Estimated by a model fitted to DFT

When ZnTiO<sub>3</sub>(0001) (ilmenite type) covered by Cr(110) is calculated with ML-r2SCAN+rVV10 (remark: this method failed a lab check: a work of adhesion's change between two substrates), the work of separation (WoS) is 1.23 J/m2.
When Fd-3m HfMo<sub>2</sub>(110) with an I-4 Ni<sub>3</sub>P(100) overlayer is calculated with ML-r2SCAN+rVV10, the work of interfacial separation is 4.71 J/m2.
We ran ML-r2SCAN+rVV10 on P6/mmm BaAg<sub>5</sub>(0001) with a Pm-3m HfIr<sub>3</sub>(111) overlayer and found that its work of interfacial separation is 2.93 J/m2.
When R-3m MoB<sub>2</sub>(10-14) with a P4<sub>2</sub>/mnm MoO<sub>2</sub>(100) overlayer is calculated with ML-r2SCAN+rVV10, the work of interfacial separation is 2.09 J/m2.
When I-4 ZnAl<sub>2</sub>Te<sub>4</sub>(100) with a Fm-3m LaSe(100) overlayer is calculated with ML-r2SCAN+rVV10 (remark: this method failed a lab check: work of separation), the work of interfacial separation is 0.74 J/m2.
We ran ML-r2SCAN+rVV10 on Pmmn TaNi<sub>3</sub>(001) with a P4/mmm PdHg(111) overlayer and found that its work of interfacial separation is 3.34 J/m2.
We ran ML-r2SCAN+rVV10 on P6<sub>3</sub>/mmc Nb<sub>2</sub>AlC(0001) with a Pm-3m LaCd(100) overlayer and found that its work of interfacial separation is 2.85 J/m2.
When P2<sub>1</sub>/m PbTi<sub>3</sub>O<sub>7</sub>(001) with a P-3m1 Sb<sub>2</sub>Te(0001) overlayer is calculated with ML-r2SCAN+rVV10 (remark: this method failed a lab check: work of separation), the work of interfacial separation is 0.35 J/m2.
We ran ML-r2SCAN+rVV10 on P-42<sub>1</sub>m BaSe<sub>3</sub>(001) with a Pm-3n Mo<sub>3</sub>Ga(110) overlayer (remark: this method failed a lab check: work of separation) and found that its work of interfacial separation is 3 J/m2.
When R-3c TeO<sub>3</sub>(10-11) with a R-3c Ni<sub>3</sub>C(01-12) overlayer is calculated with ML-r2SCAN+rVV10 (remark: this method failed a lab check: work of separation), the work of interfacial separation is 3.78 J/m2.
When Fm-3m KF(100) on F-43m CuI(100) is calculated with ML-r2SCAN+rVV10, the work of interfacial separation is 0.18 J/m2.
We ran ML-r2SCAN+rVV10 on Fm-3m Cu(100) with a Pm-3m LaZn(110) overlayer and found that its work of interfacial separation is 2.61 J/m2.
We ran ML-r2SCAN+rVV10 on Sc-terminated ScB<sub>2</sub>(0001) (aluminium diboride type) covered by CuPd(110) (remark: this method has passed no lab check, and failed one on pairs that react) and found that its work of separation (WoS) is 4.11 J/m2.
We ran ML-r2SCAN+rVV10 on P6<sub>3</sub>/mmc Nd(0001) with a P4/mmm MnPd(110) overlayer and found that its work of interfacial separation is 2.57 J/m2.
We ran ML-r2SCAN+rVV10 on Pm-3n Nb<sub>3</sub>Au(100) with a Fm-3m Cu(100) overlayer and found that its work of interfacial separation is 3.88 J/m2.
When Pm-3m ThRh<sub>3</sub>(110) with a P6<sub>3</sub>/m Ti<sub>3</sub>Se<sub>4</sub>(10-10) overlayer is calculated with ML-r2SCAN+rVV10, the work of interfacial separation is 2.56 J/m2.
We ran ML-r2SCAN+rVV10 on P6/mmm YB<sub>2</sub>(10-11) with a P6<sub>3</sub>/mmc Hf<sub>2</sub>S(10-12) overlayer and found that its work of interfacial separation is 2.72 J/m2.
When Fm-3m ZrC(100) on P6/mmm VB2(10-12) is calculated with ML-r2SCAN+rVV10, the work of interfacial separation is 2.82 J/m2.
We ran ML-r2SCAN+rVV10 on C2/c LaNbO4(110) on P42/mnm MgSb2O6(001) and found that its work of interfacial separation is 1.28 J/m2.
We ran ML-r2SCAN+rVV10 on I-43m Ca<sub>4</sub>Al<sub>6</sub>O<sub>13</sub>(100) with an I-42d CuInTe<sub>2</sub>(001) overlayer and found that its work of interfacial separation is 0.81 J/m2.
We ran ML-r2SCAN+rVV10 on P6<sub>3</sub>mc GaN(10-10) with a Fd-3m Ge(111) overlayer and found that its work of interfacial separation is 1.66 J/m2.
We ran ML-r2SCAN+rVV10 on Pbcn Mo2C(101) on P-3m1 Pr2O2Se(0001) (remark: this method failed a lab check: work of separation) and found that its work of interfacial separation is 1.99 J/m2.
When R-3m PdCoO<sub>2</sub>(0001) with a P6<sub>3</sub>/mmc Be(10-10) overlayer is calculated with ML-r2SCAN+rVV10, the work of interfacial separation is 5.45 J/m2.
We ran ML-r2SCAN+rVV10 on R-3m SrNiF<sub>6</sub>(11-20) with a Fm-3m PbS(100) overlayer and found that its work of interfacial separation is 0.97 J/m2.